ML estimates for possibly hypothetical materials (not simulated directly)

Calculations on SrNiCu2Ga4 (R-3m) with ML-r2SCAN meta-GGA yield a Debye temperature of 314 K.
Calculations on Y3PdMg2Ta3 (P-62m) with ML-r2SCAN meta-GGA yield a Debye temperature of 244 K.
With ML-r2SCAN meta-GGA, we obtain for LaSr5Mn4 (P4/mmm) a Debye temperature of 199 K.
Calculations on RbSrTaS4 (P21/m) with ML-r2SCAN+rVV10 yield a Debye temperature of 172 K.
Calculations on Sr5In3O (I4/mcm) with ML-r2SCAN meta-GGA yield a Debye temperature of 220 K.
With ML-r2SCAN meta-GGA, we obtain for Zr4MgZn5 (P4/mmm) a Debye temperature of 319 K.
Calculations on Na3LiTh8As12O48 (P-1) with ML-r2SCAN meta-GGA yield a Debye temperature of 357 K.
With ML-r2SCAN meta-GGA, we obtain for V3GeSi (Cmmm) a Debye temperature of 582 K.
With ML-r2SCAN meta-GGA, we obtain for BaPt6B4 (P-3m1) a Debye temperature of 221 K.
Calculations on Y12Zr6Ag10Hg5Ge3 (Cmmm) with ML-r2SCAN meta-GGA yield a Debye temperature of 248 K.
Calculations on Os5Pt (Cmmm) with ML-r2SCAN meta-GGA yield a Debye temperature of 451 K.
Calculations on Mg4ScP2Pd5Pt8 (P1) with ML-r2SCAN meta-GGA yield a Debye temperature of 274 K.
Calculations on CoPdIrTe (P4mm) with ML-r2SCAN meta-GGA yield a Debye temperature of 233 K.
Calculations on In2Pd9Zn (P4/mmm) with ML-r2SCAN meta-GGA yield a Debye temperature of 246 K.
With ML-r2SCAN meta-GGA, we obtain for La3Fe2Ag (P4/mmm) a Debye temperature of 164 K.
With ML-r2SCAN meta-GGA, we obtain for BaRu2Ni2 (I4/mmm) a Debye temperature of 275 K.
With ML-r2SCAN meta-GGA, we obtain for Ba4YAl5Sn (P-6m2) a Debye temperature of 249 K.
Calculations on Mg4Ag5Sn6 (R3m) with ML-r2SCAN meta-GGA yield a Debye temperature of 211 K.
Calculations on Cu2AgRu3 (P4/mmm) with ML-r2SCAN meta-GGA yield a Debye temperature of 369 K.
With ML-r2SCAN meta-GGA, we obtain for TaY12B6 (R-3m) a Debye temperature of 317 K.
With ML-r2SCAN meta-GGA, we obtain for SrRh2GeAs (I4mm) a Debye temperature of 300 K.
Calculations on TiPt5Co (P4/mmm) with ML-r2SCAN meta-GGA yield a Debye temperature of 333 K.
Calculations on Sr3Co4Zn2 (C2/m) with ML-r2SCAN meta-GGA yield a Debye temperature of 245 K.
Calculations on Hf2Mn3Al (R-3m) with ML-r2SCAN meta-GGA yield a Debye temperature of 397 K.